Surrogate-model predictions

zinc-blende SiC, Br–Cl complex (Br_Si–Cl_C)
functional: estimated HSE06
complex binding energy ((Br_Si–Cl_C)^2+ formed from Br_Si^+ + Cl_C^+, isolated defects minus complex): 1.51 eV

HfO2 (Pca21), P on Hf's site next to Sc on Hf's site
functional: ML-estimated HSE06
remark: shallow levels aren't counted
charge-state transition level (2−/0) referenced to the VBM: 4.35 eV